Every entry in this file is a machine-learned estimate of what the listed functional would return, not a calculated or measured result. Some random noise has been added.

For an interface between LaCu2 and Si(001) containing In on the Si sublattice (remark: an idealized interface), we find the surrogate r2SCAN energy of segregation (dopant at the optimal interface site minus dopant in the semiconductor) to be about -1.97 eV.
The entry for the Os(0001)/corundum-type Al2O3(0001) boundary decorated with a sheet density of 8.9e14 F atoms per cm² (remark: not checked against measurements) records the surrogate r2SCAN impurity-modified work of separation as 0.9 J/m2.
According to surrogate r2SCAN, the segregation energy (dopant energy at the best interface site minus that inside the semiconductor) for a single P atom replacing Si in the interfacial region of Hf2Si/SiGe(001) (remark: an idealized interface) equals -1.8 eV.
In surrogate r2SCAN, the energy of segregation (dopant at the optimal interface site minus dopant in the semiconductor) associated with an interface between amorphous Hf0.5Zr0.5O1.45N0.36 and Si(001) containing Au at an interstitial site (remark: an idealized interface; a learned potential made the glass) is -1.1 eV.
Method: surrogate r2SCAN; property: work of separation; structure: the Ru(0001)/tugarinovite-type MoO2(-101) stack with S at an areal density of 3.7 nm^-2 between the layers (remark: not checked against measurements); value: 0.29 J/m2.
Question: For the Ni3Ge/Si(111) interface with the Ti_i defect (remark: an idealized interface), what is the dopant segregation energy in surrogate r2SCAN? Answer: -1.48 eV.
For bulk hexagonal BN with an interstitial Mn atom sitting right next to F occupying one N site, the binding energy (neutral pair relative to its separate neutral parts, positive if bound) at the surrogate HSE06 level of theory is 3.34 eV.
